# Values estimated by a neural network for materials that may not exist (not simulated directly)

| formula | space group | functional | result |
|---|---|---|---|
| F₃Mg₂Sr | P4/mmm | ML-r2SCAN | wavelength of the dip in R(λ) 501 nm |
| RbBiP2S6 | P21 | ML-r2SCAN+rVV10 | E 27 GPa |